{"formula": "CuRhZn5", "sg": "P4/mmm", "xc": "ML-r²SCAN", "absorptive part of the interband relative permittivity at 1.5 eV": 15.8}
{"formula": "Al3B14Ga20Si", "sg": "Pm", "xc": "ML-r²SCAN", "absorptive part of the interband relative permittivity at 1.5 eV": 24.2}